# Learned estimates of DFT results for possibly hypothetical materials

[ML-r2SCAN+U] S3(P2O7)2 in P-1, no. 2: electron density of states mass = 6.4 m_e
[ML-r²SCAN] K2Sc2TiS6 in C2/m, no. 12: electron density of states mass = 3.6 m_e
[ML-r2SCAN+rVV10] KMgScCl6 in P-31c, no. 163: electron density of states mass = 25.0 m_e
[ML-r²SCAN] Na2SeO3 in P-3, no. 147: electron density of states mass = 2.37 m_e